Learned estimates of DFT results for materials that may not exist:

formula, symmetry, system, theory, remark, result
monoclinic Y3Sn2Cu4, C2/m, -, ML-DFT (r2SCAN), -, "ε″ (interband, 0.75 eV) 30.6"
trigonal BaSrNi2O2S2, P3m1, missing S atom, ML-hybrid DFT (HSE06), further charges may be stable, (0/-1) thermodynamic transition level below the conduction band edge 0.47 eV
monoclinic Ca2ZnSi, P2_1/m, -, ML-DFT (r2SCAN), "probably metallic, and in good metals electrons carry most of the heat", glass limit of κ_lat 0.801 W/mK
monoclinic PdO(AsO4), C2/c, -, ML-DFT (r2SCAN), -, C33 164 GPa